Surrogate-model predictions

ML-r2SCAN+rVV10 gives cubic MgAg(110) grown on tetragonal Ni3P(101) an ideal work of separation (W_sep) of 2.44 J m-2.
ML-r2SCAN+rVV10 predicts that Hf(0001) in contact with Nb-terminated Nb2AlC(0001) (remark: this method has passed no lab check, and failed one on pairs that react) has a separation work of 4.66 J m-2.
ML-r2SCAN+rVV10 gives hexagonal WN(10-10) grown on pyrite-type CuS2(110) an ideal work of separation (W_sep) of 0.54 J m-2.
ML-r2SCAN+rVV10 predicts that 413 MAX phase AlTi4N3(0001) grown on hexagonal Ti5Si3(10-10) has an ideal work of separation (W_sep) of 4.68 J m-2.
ML-r2SCAN+rVV10 gives I4/mcm Ir3Si(110) on I41/amd ScVO4(110) (remark: this method failed a lab check: work of separation) an ideal work of separation (W_sep) of 1.62 J m-2.
ML-r2SCAN+rVV10 gives Ag(001) in contact with anatase-structured TiO2(001) (remark: this method failed a lab check: a work of adhesion's change between two substrates) a separation work of 0.76 J m-2.
ML-r2SCAN+rVV10 gives L12 ThRh3(110) grown on hexagonal WSe2(0001) (remark: this method failed a lab check: work of separation) an ideal work of separation (W_sep) of 1.52 J m-2.
ML-r2SCAN+rVV10 gives cubic HfRu(100) grown on wurtzite-stannite Cu2MgSiSe4(010) (remark: this method failed a lab check: work of separation) an ideal work of separation (W_sep) of 2.27 J m-2.
ML-r2SCAN+rVV10 predicts that C2/m Nb2Se(001) on R-3c Ni3C(10-14) has an ideal work of separation (W_sep) of 2.5 J m-2.
ML-r2SCAN+rVV10 gives hexagonal NbN(10-10) grown on hcp Er(10-10) an ideal work of separation (W_sep) of 3.67 J m-2.
ML-r2SCAN+rVV10 gives monoclinic TaAs2(20-1) grown on hexagonal Tm(10-10) an ideal work of separation (W_sep) of 3.27 J m-2.
ML-r2SCAN+rVV10 predicts that cubic Fe(110) grown on cubic FeSi(110) (remark: this method failed a lab check: work of separation) has an ideal work of separation (W_sep) of 3.92 J m-2.
ML-r2SCAN+rVV10 gives hexagonal LaSeF(10-10) grown on tetragonal PbClF(001) an ideal work of separation (W_sep) of 0.53 J m-2.
ML-r2SCAN+rVV10 gives c-BN(110) grown on tetragonal SnF4(001) an ideal work of separation (W_sep) of 0.22 J m-2.
ML-r2SCAN+rVV10 gives P63/mmc V2AlC(10-10) on I41/amd ScPO4(100) (remark: this method failed a lab check: work of separation) an ideal work of separation (W_sep) of 0.58 J m-2.
ML-r2SCAN+rVV10 gives P63/mmc Re(0001) on Pm-3n W(100) an ideal work of separation (W_sep) of 6 J m-2.
ML-r2SCAN+rVV10 predicts that orthorhombic YSi(111) grown on monoclinic Nb2O5(001) (remark: this method failed a lab check: work of separation) has an ideal work of separation (W_sep) of 1.47 J m-2.
ML-r2SCAN+rVV10 gives tetragonal Zr3Te(110) grown on cubic ZnAl2O4(110) (remark: this method failed a lab check: work of separation) an ideal work of separation (W_sep) of 2.95 J m-2.
ML-r2SCAN+rVV10 predicts that orthorhombic YGe(001) grown on hexagonal Ti2InN(0001) has an ideal work of separation (W_sep) of 2.92 J m-2.
ML-r2SCAN+rVV10 gives orthorhombic RuB2(001) grown on rock-salt ThSe(100) an ideal work of separation (W_sep) of 2.51 J m-2.
ML-r2SCAN+rVV10 gives hexagonal Ru(0001) grown on tetragonal NbTe4(111) an ideal work of separation (W_sep) of 2.55 J m-2.
ML-r2SCAN+rVV10 predicts that α-Po(100) grown on rhombohedral Y6WO12(10-11) (remark: this method failed a lab check: work of separation) has an ideal work of separation (W_sep) of 0.72 J m-2.
ML-r2SCAN+rVV10 gives Fm-3m Rh(111) on Ccce AuSn4(010) an ideal work of separation (W_sep) of 2.94 J m-2.
ML-r2SCAN+rVV10 gives rhombohedral Bi(0001) grown on orthorhombic ScGe(010) an ideal work of separation (W_sep) of 0.84 J m-2.